Output of a DFT surrogate for possibly hypothetical materials (not calculations)

According to ML-r²SCAN+rVV10, bilayer Pt2TlS3 (remark: this method failed a lab check) has a W_sep of 0.486 J m-2.
According to ML-r²SCAN+rVV10, Ca3Th6Sn2Bi3Sb4 (space group P31m) has a shear modulus of elasticity of 33.5 GPa.
At the ML-r²SCAN+rVV10 with HSE06 band edges level, N incorporated on the S sublattice (N(S)) in Nb2PS10 (space group P21212) (remark: further charges may be stable) shows an acceptor ionization energy (0/1−) of 0.94 eV.
At the ML-r²SCAN+rVV10 level, amorphous Y25.5Al17.7O40.9N15.9 (remark: a learned potential made the glass) shows a formation energy of -2.98 eV per atom.
According to ML-r2SCAN, YNi3 on BeTe(001) has an interface energy E_int of -0.13 J m-2.
At the ML-r2SCAN level, Rh2SnAs (space group P-6m2) shows a predicted VBM–CBM gap of 0.00 eV.
According to ML-r2SCAN, the Pt3Zn/GaAs(001) interface has an interface energy E_int of 0.25 J m-2.
At the ML-r2SCAN level, Mg3CaS4 (space group P-1) (remark: without LO-TO splitting) shows a highest phonon wavenumber at q = 0 (without LO–TO splitting) of 357 cm⁻¹.
At the ML-r2SCAN level, La2O2Se (space group P63/mmc) shows a conduction-band effective mass of 0.85 m₀.
At the ML-HSE06 with spin–orbit coupling level, Ag2CdSiO4 (space group Fmm2) shows an effective hole mass of 2.35 m₀.
At the ML-HSE06 with spin–orbit coupling level, In0.9375Al0.0625As/InP on AlAs0.375Sb0.625(110) (remark: this method failed a lab check) shows a conduction band discontinuity ΔEc (positive if higher in InP) of 0.24 eV.
At the ML-r2SCAN level, CoNi2Ir (space group I4/mmm) shows a plasma energy ħω_p of 5.58 eV.